Machine-learning estimates, not calculations

Task: estimate the estimated r²SCAN+rVV10 result for cubic NdB6(111) on top of rhombohedral NaBiO3(0001) (remark: this method failed a lab check: work of separation).
Answer: work of separation W_sep 2.9 J/m²

Task: estimate the estimated r²SCAN+rVV10 result for cubic LaS(100) on top of tetragonal BaNb4O6(001).
Answer: work of separation W_sep 2.3 J/m²

Task: estimate the estimated r²SCAN+rVV10 result for orthorhombic Bi2SiO5(110) on top of rhombohedral NaScO2(0001).
Answer: work of separation W_sep 1.4 J/m²

Task: estimate the estimated r²SCAN+rVV10 result for Fm-3m Co2FeAl(111) on C2/m NbSb2(001).
Answer: work of separation W_sep 4 J/m²

Task: estimate the estimated r²SCAN+rVV10 result for Fm-3m HgF2(110) on F-43m ZnSe(100).
Answer: work of separation W_sep 1.3 J/m²

Task: estimate the estimated r²SCAN+rVV10 result for Zr(0001) on NiGe(011) (MnP structure) (remark: this method has passed no lab check, and failed one on pairs that react).
Answer: work of separation W_sep 3.8 J/m²

Task: estimate the estimated r²SCAN+rVV10 result for hexagonal Tm(0001) on top of tetragonal CrO2(100).
Answer: work of separation W_sep 5.2 J/m²

Task: estimate the estimated r²SCAN+rVV10 result for P42/mnm SnO2(101) on Fdd2 Sr3P4(010).
Answer: work of separation W_sep 1.5 J/m²

Task: estimate the estimated r²SCAN+rVV10 result for hexagonal Nb2GaC(0001) on top of cubic HfW2(111).
Answer: work of separation W_sep 6.4 J/m²

Task: estimate the estimated r²SCAN+rVV10 result for Fddd TiSi2(111) on R-3m Bi(01-12).
Answer: work of separation W_sep 0.9 J/m²

Task: estimate the estimated r²SCAN+rVV10 result for I4/mcm V5Si3(101) on P4/mbm Nb3B2(111).
Answer: work of separation W_sep 4.9 J/m²

Q: What does estimated r²SCAN+rVV10 give for tetragonal NbTe4(110) on top of cubic TmMg(100)?
A: The work of separation W_sep is 2.6 J/m².